Formula  Space group  Theory  ε_2 at 0.75 eV excluding the intraband (Drude) term
Zr2CoCu  P2/m  ML-r2SCAN meta-GGA  56
In3Zr2Ga3  Pmmm, No. 47  ML-r2SCAN meta-GGA  37.6
CoSrGe3  I4/mmm, No. 139  ML-r2SCAN meta-GGA  44.1
Mo12Cu4Zn19Nb6La2  P-31m, No. 162  ML-r2SCAN meta-GGA  52